Surrogate-model predictions

- cubic TlBr (110) covered by hexagonal PtSb (10-10): estimated r2SCAN+rVV10 (remark: this method failed a lab check: work of separation) W<sub>sep</sub> 0.4 J m-2
- Fdd2 PtF4(010) on P63mc BeO(0001)B: estimated r2SCAN+rVV10 W<sub>sep</sub> 1.22 J m-2
- monoclinic TiS<sub>3</sub> (001) covered by cubic CoSi (110): estimated r2SCAN+rVV10 (remark: this method failed a lab check: work of separation) W<sub>sep</sub> 1.02 J m-2
- antifluorite Rh<sub>2</sub>P (110) covered by cubic V<sub>3</sub>Si (110): estimated r2SCAN+rVV10 W<sub>sep</sub> 4.64 J m-2
- R-3m Bi(01-12) on Pnma SrCaGe(100): estimated r2SCAN+rVV10 (remark: this method failed a lab check: work of separation) W<sub>sep</sub> 1.16 J m-2
- cubic LiCl (100) covered by hexagonal TaB<sub>2</sub> (0001): estimated r2SCAN+rVV10 (remark: this method failed a lab check: work of separation) W<sub>sep</sub> 0.37 J m-2
- trigonal BaMg<sub>2</sub>As<sub>2</sub> (10-11) covered by tetragonal K<sub>2</sub>UO<sub>4</sub> (001): estimated r2SCAN+rVV10 W<sub>sep</sub> 0.71 J m-2
- triclinic Te<sub>3</sub>SeO<sub>8</sub> (001) covered by cubic RbAu (110): estimated r2SCAN+rVV10 W<sub>sep</sub> 0.44 J m-2
- orthorhombic CaAg (001) covered by hexagonal La (0001): estimated r2SCAN+rVV10 W<sub>sep</sub> 1.51 J m-2
- O-terminated PtCoO<sub>2</sub> (0001) (delafossite type)–TiN (001) interface: estimated r2SCAN+rVV10 (remark: this method has passed no lab check, and failed one on pairs that react) W<sub>sep</sub> 3.53 J m-2
- zinc-blende AlSb (110) covered by orthorhombic Sr<sub>2</sub>SnS<sub>4</sub> (100): estimated r2SCAN+rVV10 W<sub>sep</sub> 0.89 J m-2
- pyrochlore La<sub>2</sub>Sn<sub>2</sub>O<sub>7</sub> (100) covered by rock-salt KI (100): estimated r2SCAN+rVV10 W<sub>sep</sub> 0.39 J m-2